Estimated by a model fitted to DFT

Compound, Space group, System, Functional, Result
BN, F-43m, C on N's site next to Zr on B's site, surrogate HSE, binding energy (isolated defects minus complex) for (C_N–Zr_B)⁺ formed from C_N⁰ + Zr_B⁺ 0.33 eV
4H-silicon carbide, -, Co-Sc pair (Co_i–Sc_Si), ML-HSE, binding energy (isolated defects minus complex) for (Sc_Si–Co_i)⁻ formed from Sc_Si⁻ + Co_i⁰ 0.58 eV
θ-Al2O3, C2/m, C on Al's site next to N on O's site, ML-estimated HSE, binding energy (isolated defects minus complex) for (C_Al–N_O)²⁺ formed from C_Al⁺ + N_O⁺ 1.04 eV
IGZO, P2/m, "Sn-Ag pair (Sn_Ga–Ag_Ga), ordered arrangement of the alloy atoms", ML-estimated HSE, binding energy (isolated defects minus complex) for (Ag_Ga–Sn_Ga)⁺ formed from Ag_Ga⁰ + Sn_Ga⁺ 0.15 eV
monoclinic hafnia, P21/c, Li-Si pair (Li_i–Si_Hf), ML-predicted HSE, binding energy (isolated defects minus complex) for (Si_Hf–Li_i)⁻ formed from Si_Hf²⁻ + Li_i⁺ 1.45 eV
diamond cubic silicon, -, Pd-As pair (Pd_Si–As_Si), ML-predicted HSE, binding energy (isolated defects minus complex) for (As_Si–Pd_Si)⁰ formed from As_Si⁺ + Pd_Si⁻ 0.77 eV
wurtzite zinc(II) oxide, P63mc, Lu-Al pair (Lu_Zn–Al_Zn), ML-estimated HSE, binding energy (isolated defects minus complex) for (Al_Zn–Lu_Zn)²⁺ formed from Al_Zn⁺ + Lu_Zn⁺ -0.43 eV
CuAu-type InGaAs2, -, "K-Ta pair (K_i–Ta_In), ordered arrangement of the alloy atoms", ML-estimated HSE, binding energy (isolated defects minus complex) for (Ta_In–K_i)²⁺ formed from Ta_In⁺ + K_i⁺ -0.19 eV
anatase titania, -, Na-Fe pair (Na_Ti–Fe_Ti), ML-predicted HSE, binding energy (isolated defects minus complex) for (Fe_Ti–Na_Ti)²⁻ formed from Fe_Ti⁻ + Na_Ti⁻ 0.32 eV
cubic diamond (carbon), -, Zn-Si pair (Zn_C–Si_C), surrogate HSE, binding energy (isolated defects minus complex) for (Si_C–Zn_C)⁻ formed from Si_C⁰ + Zn_C⁻ -0.3 eV
alpha-quartz germania, -, Na-Ti pair (Na_i–Ti_Ge), surrogate HSE, binding energy (isolated defects minus complex) for (Ti_Ge–Na_i)⁺ formed from Ti_Ge⁰ + Na_i⁺ 0.15 eV
wurtzite gallium(III) nitride, P63mc, Br-Al pair (Br_N–Al_Ga), estimated HSE, binding energy (isolated defects minus complex) for (Al_Ga–Br_N)²⁺ formed from Al_Ga⁰ + Br_N²⁺ 0 eV
2H-tungsten disulphide, -, Zn-C pair (Zn_W–C_S), estimated HSE, binding energy (isolated defects minus complex) for (C_S–Zn_W)³⁻ formed from C_S⁻ + Zn_W²⁻ -0.54 eV
fluorite calcium fluoride, -, O-Hf pair (O_i–Hf_Ca), ML-HSE, binding energy (isolated defects minus complex) for (Hf_Ca–O_i)²⁺ formed from Hf_Ca²⁺ + O_i⁰ 0.26 eV
HZO, Pc, "Si-Lu pair (Si_Zr–Lu_Hf), ordered arrangement of the alloy atoms", ML-predicted HSE, binding energy (isolated defects minus complex) for (Lu_Hf–Si_Zr)⁻ formed from Lu_Hf⁻ + Si_Zr⁰ 0.29 eV
zincblende indium(III) phosphide, -, Na-Li pair (Na_i–Li_In), estimated HSE, binding energy (isolated defects minus complex) for (Li_In–Na_i)⁻ formed from Li_In²⁻ + Na_i⁺ 0.92 eV